{"compound": "Na3FeO3", "space_group": "C2/m, No. 12", "system": "evaluated at temperature T = 300 K", "method": "ML-r2SCAN+U", "isotopically pure lattice thermal conductivity [W/(m K)]": 3.1}
{"compound": "C12H14N4O6Zn", "space_group": "P-1, No. 2", "system": "evaluated at temperature T = 300 K", "method": "ML-r²SCAN", "isotopically pure lattice thermal conductivity [W/(m K)]": 1.8}
{"compound": "GdBi2O4Br", "space_group": "P4/mmm, No. 123", "system": "evaluated at temperature T = 300 K", "method": "ML-r²SCAN", "isotopically pure lattice thermal conductivity [W/(m K)]": 7}
{"compound": "CaLa2C6", "space_group": "R3, No. 146", "system": "temperature: 300", "method": "ML-r²SCAN", "mean lattice thermal conductivity with one isotope of each element at 300 K by the Boltzmann equation in r2SCAN [W/(m K)]": 4}
{"compound": "Cu2ZnSiTe3S", "space_group": "Cm", "system": "at 300 K", "method": "ML-r²SCAN", "isotopically pure lattice thermal conductivity [W/(m K)]": 6}
{"compound": "MgZn2Se3", "space_group": "Imm2", "method": "ML-r²SCAN", "mean lattice thermal conductivity with one isotope of each element at 300 K by the Boltzmann equation in r2SCAN [W/(m K)]": 14}
{"compound": "CdAsBiS", "space_group": "R3m, No. 160", "system": "evaluated at temperature T = 300 K", "method": "ML-r2SCAN+rVV10", "isotopically pure lattice thermal conductivity [W/(m K)]": 3}
{"compound": "CaSeO3", "space_group": "Pnma, No. 62", "system": "evaluated at temperature T = 300 K", "method": "ML-r²SCAN", "isotopically pure lattice thermal conductivity [W/(m K)]": 4}